These calculated values have been blurred a little, so none is exact

According to approximate HSE, the Li-Si pair (Liᵢ–Si_As) in zincblende gallium arsenide (space group F4̄3m, no. 216) has a pairing energy (energy released on pairing) for neutral defects of 1.83 eV.

At the approximate HSE level, the H-C pair (Hᵢ–C_O) in c-indium oxide (remark: the host may rearrange around C_O–H_i(+3)) shows a pairing energy (energy released on pairing) for C_O²⁺ + Hᵢ¹⁺ -> (C_O-Hᵢ)³⁺ of 0 eV.